The ML-estimated lattice thermal conductivity characteristic of Cd$_{4}$PAu$_{7}$ is 0.70 W/(m K).

Yb$_{0.94}$Ni$_{4}$Sb$_{0.06}$As$_{12.01}$ — ML-estimated lattice thermal conductivity: 1.8 W/(m K)